Output of a DFT surrogate for real and hypothetical materials (not simulated directly):

Formula  Symmetry  System  Functional  Remark  Transition level above valence band (0/-1) [eV]
lithium hexathiohypodiphosphate  P-3m1  substitutional iodine impurity at the sulfur site  ML-DD-RSH-CAM  further charges may be stable  2.8
rubidium tantalum sulfide RbTaS3  R-3c  substitutional titanium impurity at the tantalum site  ML-r²SCAN with HSE06 band edges  further charges may be stable  0.2
tungsten sulfoselenide  P-3m1  substitutional fluorine impurity at the sulfur site  ML-r²SCAN+rVV10 with HSE06 band edges  further charges may be stable  1.3
CaSn(BO3)2  R-3  Li on Ca's site  ML-DD-RSH-CAM  further charges may be stable  2.4
indium aluminum arsenide InAl2As3  P3m1  arsenic antisite on the aluminum site  ML-HSE  further charges may be stable  1.7
In2Ag2TeSe3  C2  substitutional magnesium impurity at the indium site  ML-r²SCAN+rVV10 with HSE06 band edges  further charges may be stable  0.0
beryllium telluride  F-43m  substitutional nitrogen impurity at the tellurium site  ML-r²SCAN with HSE06 band edges  further charges may be stable  0.1
gallium vanadate  P-1  vanadium antisite on the gallium site  ML-r²SCAN with HSE06 band edges  further charges may be stable  3.9
zirconium tin selenide Zr3Sn2Se8  C2/m  substitutional nitrogen impurity at the selenium site  ML-HSE  further charges may be stable  0.0
cadmium tetraphosphide  P21/c  substitutional oxygen impurity at the phosphorus site  ML-HSE  further charges may be stable  0.4
CAlO2  Pmc21  O vacancy  ML-DD-RSH-CAM  further charges may be stable  4.4
Sr2Sn intermetallic  Pnma  strontium vacancy  ML-r²SCAN with HSE06 band edges  further charges may be stable  0.0